Learned estimates of DFT results for known or invented materials:

Compound	Symmetry	Theory	Remark	Result
Ir2Ti3Ge3	P-62m	ML-r2SCAN, quasi-harmonic to first order	-	mean linear thermal expansion coefficient at 300 K from r2SCAN 9.7 ×10⁻⁶ K⁻¹
amorphous Al36Si36B28 oxide	-	ML-r2SCAN+rVV10	a learned potential made the glass	formation energy E_f -2.90 eV per atom